Surrogate-model predictions

According to estimated HSE06, Be on Si's site next to Pt on Si's site in zinc-blende SiGe (F-43m) (an ordered alloy) has an association energy for Be_Si(-2) + Pt_Si(0) → Be_Si–Pt_Si(-2) of 0.12 eV.
According to ML-estimated HSE06, the La_Hf-P_Hf pair in baddeleyite-type HfO2 has a E_B (neutral) of 4.4 eV.
At the ML-predicted HSE06 level, Sn on the Mo site next to a Sn_Mo substitution in molybdenite (MoS2) (P63/mmc) shows a fixed-charge binding energy for Sn_Mo(-2) + Sn_Mo(-1) → Sn_Mo–Sn_Mo(-3) of -0.56 eV.
According to surrogate HSE06, one As atom in place of a host N atom immediately neighbouring the Zn-on-Al substitution in wurtzite AlN has a binding energy of the complex formed via As_N(+3) + Zn_Al(0) → As_N–Zn_Al(+3) of 2.44 eV.
According to ML-estimated HSE06, a nearest-neighbor pair of a Li atom at an interstitial site and interstitial Co in α-Al2O3 has a binding energy (positive if they attract) (Co_i(+3) + Li_i(+1) → Co_i–Li_i(+4)) of -0.89 eV.
According to surrogate HSE06, a Li_i interstitial beside phosphorus replacing a carbon atom in C (Fd-3m) has a binding energy (positive if they attract) (between neutral defects) of 2.61 eV.
According to surrogate HSE06, Ti on Si's site next to vanadium (V, which isn't a vacancy) on Si's site in 4H-SiC (P63mc) has a binding energy Eb for (Ti_{Si}–vanadium_{Si})^• from Ti_{Si}^× + vanadium_{Si}^• (isolated defects minus complex) of 0.19 eV.
According to ML-HSE06, the La_Hf-Se_O complex in HfZrO4 (Pc) (an ordered alloy) has a binding energy at E_F = mid-gap of 0.23 eV.
At the ML-estimated HSE06 level, Hf on Ga's site next to interstitial H in wurtzite GaN shows a E_B (neutral) of 1.92 eV.
According to estimated HSE06, Ge in place of one Si atom paired with a Cr atom at an interstitial site in sinoite (Si2N2O) has a binding energy, neutral complex from neutral partners of 0.69 eV.
At the ML-estimated HSE06 level, a nearest-neighbor pair of titanium in place of one zirconium atom and molybdenum at a zirconium site in monoclinic ZrO2 shows a binding energy (positive if they attract) (Mo_Zr(+2) + Ti_Zr(+1) → Mo_Zr–Ti_Zr(+3)) of -0.1 eV.
At the estimated HSE06 level, a beryllium interstitial beside nitrogen in place of one oxygen atom in rock-salt MgO shows a binding energy (positive if they attract) (between neutral defects) of 4.06 eV.